Surrogate-model predictions

formula & method & remark & result \\
\hline
Pm-3m Ca3SnO(110) on I4/mmm Ba2HfS4(001) & ML-r2SCAN+rVV10 & - & ideal work of separation (W_sep) 0.7 J m-2 \\
Al3Sc(111) on a BaO-terminated BaSnO3(001) substrate & ML-r2SCAN+rVV10 & this method failed a lab check: a work of adhesion's change between two substrates & separation work 0.9 J m-2 \\
P-6m2 ZrTe(10-10) on P-4m2 InGaSb2(100) [zincblende (110)] & ML-r2SCAN+rVV10 & this method failed a lab check: work of separation & ideal work of separation (W_sep) 0.3 J m-2 \\
Nb4AlC3(0001) [P63/mmc]/IrSi(011) [Pnma] & ML-r2SCAN+rVV10 & - & ideal work of separation (W_sep) 4.2 J m-2 \\
Fe3Al2Si4(010) [Cmcm]/Sr2Ta2O7(010) [Cmcm] & ML-r2SCAN+rVV10 & this method failed a lab check: work of separation & ideal work of separation (W_sep) 1.2 J m-2 \\
Ni(001) on an IrO2(100) substrate & ML-r2SCAN+rVV10 & this method has passed no lab check, and failed one on pairs that react & separation work 3.5 J m-2 \\
Nb21S8(100) [I4/m]/Tl(10-10) [P63/mmc] & ML-r2SCAN+rVV10 & - & ideal work of separation (W_sep) 1.7 J m-2 \\
Fe(110) [Im-3m]/BaMoO3(100) [Pm-3m] & ML-r2SCAN+rVV10 & - & ideal work of separation (W_sep) 2.8 J m-2 \\